PbTi3 in P6_3/mmc, (10-10) slab; ML-r²SCAN; work function: 4.2 eV
Br4FrKTl2 in P2/m; ML-r²SCAN+rVV10; mean electron mass: 0.5 electron masses
Sr9InAs3P4 in P1; ML-HSEsol; predicted band gap: 1.6 eV
La2MgAl3 in R-3m; ML-r²SCAN+rVV10; shear modulus: 45 GPa
PdSe in P4_2/mbc, As atom occupying a Se lattice site (As_Se); ML-r²SCAN with HSE06 band edges (remark: further charges may be stable); transition level above valence band (+1/0): 0.5 eV
Ge4ScTa3Y4 in I4/mmm; ML-PBEsol; energy of formation: -0.7 eV per atom
BaIrNpO6 in P1; ML-r²SCAN+U; mean electron mass: 8 electron masses
InSb0.375P0.625/In0.6875Al0.3125As0.5P0.5 (substrate: In0.75Ga0.25P(110)); ML-HSE06 + SOC (remark: this method failed a lab check); hole barrier from the first layer into the second: 0.9 eV
WO3(010) (monoclinic tungsten trioxide type) covered by Fe(110); ML-r²SCAN+rVV10 with HSE06 band edges; electron barrier: -0.1 eV
Sb3Be deposited on a-HfO2; ML-r²SCAN (remark: a learned potential made the glass; this method failed a lab check); effective work function: 3.9 eV
Rh3TiZn2 in Cmmm, (010) slab; ML-r²SCAN+rVV10; work function: 4.7 eV
Ti-terminated Ti2AlC(0001) (211 MAX type) covered by Mo(110); ML-r²SCAN+rVV10 (remark: this method failed a lab check); work of separation: 5.2 J/m²
CuTi2Si4 in Pm; ML-r²SCAN+rVV10; energy of formation: -0.5 eV per atom
amorphous Si41Hf41Ti12Al6 oxide; ML-r²SCAN+rVV10 (remark: a learned potential made the glass); density: 5.3 g/cm³
PdZn/c-BN(110); ML-r²SCAN with HSE06 band edges (remark: this method failed a lab check); electron barrier: 2.4 eV
AgGeN3Si in Cm, (001) slab; ML-RPBE; adsorption energy of H by RPBE: -0.7 eV
Th(100) on a CdCN2(01-12) substrate; ML-r²SCAN+rVV10 with HSE06 band edges (remark: this method failed a lab check); electron barrier: 1.4 eV
RbF(100)/cubic TaN(100) interface, coincidence cell 2; ML-r²SCAN+rVV10 (remark: this method failed a lab check); work of separation: 0.6 J/m²
Fm-3m Ca(111) on P3121 BaZnO2(01-12); ML-r²SCAN+rVV10 (remark: this method failed a lab check); work of separation: 2.0 J/m²
ScAl2 in Fd-3m, (311) surface; ML-r²SCAN+rVV10; work function: 3.9 eV
Pd3Te2(010)/MoC(10-10) interface; ML-r²SCAN+rVV10 (remark: this method failed a lab check); work of separation: 2.4 J/m²
C22H12S in P2_1, (10-3) slab; ML-r²SCAN+rVV10; ionization potential: 4.9 eV
NiSe2 in P-3m1, pair of Ni_Se and Se_Ni antisite defects, charge: 0; ML-r²SCAN+rVV10; energy to exchange two nearby atoms: 2.5 eV
Nb3Te/ZnO(0001); ML-r²SCAN with HSE06 band edges (remark: this method failed a lab check); electron barrier: -0.6 eV